# Estimates from a network trained on simulations for real and hypothetical materials (not calculations)

1. I-42d AgAlTe2(101) on I-4 Cu2ZnGeTe4(100): ML-r2SCAN+rVV10 with HSE06 band edges valence offset (film less substrate) -0.59 eV